Estimated by a model fitted to DFT

| Formula | Functional | Remark | Work of separation [J/m²] |
|---|---|---|---|
| LaTe(100) (Fm-3m) on BaAgP(10-10) (P63/mmc) | ML-estimated r2SCAN+rVV10 | this method failed a lab check: work of separation | 0.8 |
| NbP(101) (I41md) on Cu2MgSiS4(010) (Pmn21) | ML-estimated r2SCAN+rVV10 | this method failed a lab check: work of separation | 1.1 |
| TbNiSb(110) (F-43m) on SiC(100) (F-43m) | ML-estimated r2SCAN+rVV10 | - | 3.5 |
| Os(0001) (P63/mmc) on ZnSiO3(100) (C2/c) | ML-estimated r2SCAN+rVV10 | this method failed a lab check: work of separation | 1.4 |
| NiAl(110) (Pm-3m) on Pt(100) (Fm-3m) | ML-estimated r2SCAN+rVV10 | - | 4.7 |
| Fe3Si(110) (Fm-3m) on Y2C3(110) (I-43d) | ML-estimated r2SCAN+rVV10 | - | 2.3 |
| Ir(001) on CaTiO3(100) (orthorhombic perovskite type) | ML-estimated r2SCAN+rVV10 | this method failed a lab check: a work of adhesion's change between two substrates | 1.7 |
| Mo(110) (Im-3m) on KAuO2(011) (Pmmm) | ML-estimated r2SCAN+rVV10 | this method failed a lab check: work of separation | 3.7 |